Estimates, from a fitted model

For each compound: ML-estimated bandgap [eV]; ML-estimated formation enthalpy [eV/atom]
Sb<sub>7</sub>Zn<sub>3</sub>O<sub>19</sub> 3.4, -1.7
CuFe<sub>0.93</sub>Mn<sub>0.07</sub>O<sub>2</sub> 1.3, -1.3
MoH<sub>6</sub>SeN<sub>2</sub>Cl<sub>3</sub>O 2.4, -0.70
CaNaHSO<sub>5</sub> (P2<sub>1</sub>/c, monoclinic) 7.1, -2.2
Cr<sub>3</sub>Ca<sub>2</sub>K<sub>2</sub>O<sub>12</sub> 2.4, -2.3
Sr<sub>0.08</sub>Cd<sub>0.92</sub>O 2.7, -1.5
SnZr<sub>0.41</sub>Ti<sub>0.59</sub>Se<sub>3</sub> 0.72, -1.0
HgRbAsSe<sub>3</sub> (P2<sub>1</sub>/c, monoclinic) 1.8, -0.54